Approximate values: calculated results with some random noise added.

Approximate r²SCAN | Al- or Ga-site Si at the Al0.5Ga0.5As-on-GaAs(001) interface (areal density 1.56 × 10¹⁴ cm⁻²) | energy relative to the main interface site (in place of Ga, in the interior of GaAs) | about -0.03 eV
Q: What is the approximate r²SCAN+rVV10 with HSE06 band edges valence offset (film less substrate) for F-43m BeSe(110) on Pna21 BeSiN2(010)? A: 1.54 eV.
Question: For the lanthanum–titanium complex (LaAl–TiAl) in alpha-aluminium oxide (R-3c), what is the transition level below conduction band (0/-1) in approximate HSE? Answer: about 2.13 eV.
The approximate r²SCAN number for the solute-vacancy binding energy (positive if they attract) of Mn migration by the vacancy mechanism in Ir (Fm-3m, fcc, on Ir's site, paired with a vacancy of Ir) is -0.1 eV.
The entry for substitutional C on Ge or Si sites at the Si0.5Ge0.5/Si(001) interface (areal density 0.84 × 10¹⁴ cm⁻²) (remark: the alloy is an ordered stand-in) records the approximate r²SCAN segregation energy (from the interior of Si0.5Ge0.5) as -0.20 eV.
Evaluating the energy relative to the main interface site (in place of N, in the first atomic layer of Al0.25Ga0.75N) for substitutional C on the N site at the Al0.25Ga0.75N/GaN(0001) interface (areal density 2.85 × 10¹⁴ cm⁻²) with approximate r²SCAN gives 0.1 eV.
With the approximate r²SCAN functional, the segregation energy (from the interior of Si) for Na as an interstitial at the interface of GaP on Si(001) (1.69×10¹⁴ per cm²) works out to about 0.01 eV.
We report the approximate r²SCAN partition energy (inside In0.5Ga0.5As less inside InP) for Ga- or In-site B at the In0.5Ga0.5As-on-InP(001) interface (areal density 1.43 × 10¹⁴ cm⁻²) as 0.01 eV.
As for V_Mo-mediated Ru_Mo diffusion in bcc molybdenum, the vacancy formation energy with approximate r²SCAN comes out at 3.31 eV.
At the approximate r²SCAN with HSE06 band edges level, the hole barrier for LaZn5 on 3C-SiC(110) (remark: this method failed its lab check) is 1.18 eV.
Approximate r²SCAN+rVV10 puts the work of separation for orthorhombic ZrO2(100) with a cubic SnTe(100) overlayer at about 0.62 J/m².
With approximate HSE, the binding energy (positive if they attract) (Fermi level at the conduction band's bottom) for the arsenic–oxygen complex (AsSi–OC) in 4H-carborundum is 1.77 eV.
In the approximate r²SCAN description of the fluorine–vacancy complex (FO–VO) in monoclinic hafnium dioxide (P21/c), the transition level above valence band (+1/0) is about 4.47 eV.
Entry for C on N's site next to Mg on Si's site in beta-Si3N4 (P63/m) (remark: C_N–Mg_Si can rearrange into a lower defect): approximate PBE0 binding energy (positive if they attract) (C_N(+1) + Mg_Si(-1) → C_N–Mg_Si(0)) = 1.3 eV.
The predicted transition level above valence band (-2/-3) for the carbon–fluorine complex (C_i–F_i) in 4H-carborundum (P63mc), using approximate r²SCAN, is about 3.24 eV.
